Surrogate-model predictions

crystal; method; remark; work of interfacial separation [J/m²]
ScRh3 (110) on a ZrOS (110) substrate; surrogate r2SCAN+rVV10; this method failed a lab check: work of separation; 2.37